{"formula": "GaMnFe2 (301)", "sg": "I4/mmm, no. 139", "xc": "ML-r²SCAN", "work function [eV]": 4.5}
{"formula": "junction between β-Al0.75In0.5Ga0.75O3 and β-Ga2O3 grown on β-Al0.25Ga1.75O3(010)", "xc": "an ML model of a dielectric-dependent hybrid + SOC", "remark": "this method failed a lab check", "electron barrier from the first layer into the second [eV]": 0.1}
{"formula": "amorphous W59Zr26C15 (at.%)", "xc": "ML-r²SCAN", "remark": "a learned potential made the glass", "formation energy [eV/atom]": 0.1}
{"formula": "Y4Ce3Rb6Se2S13", "sg": "Cm, no. 8", "xc": "ML-HSE06", "predicted band gap [eV]": 2.0}
{"formula": "Al (aluminium)", "sg": "P63/mmc, no. 194", "case": "dilute Nb dopant", "xc": "ML-r²SCAN", "heat of solution from its element [eV]": -1.0}
{"formula": "monoclinic Ni3Sn4(100) on orthorhombic Te2SO7(010)", "xc": "ML-r2SCAN+rVV10", "remark": "this method failed a lab check", "work of separation [J/m²]": 0.5}
{"formula": "Th3N4 (trithorium tetranitride)", "sg": "R-3m, no. 166", "xc": "ML-r²SCAN", "mean lattice thermal conductivity with one isotope of each element at 300 K by the Boltzmann equation in r2SCAN [W/(m K)]": 5}
{"formula": "CdV/a-HfO2", "xc": "ML-r²SCAN", "remark": "a learned potential made the glass", "unrelaxed work of separation [J/m²]": 0.9}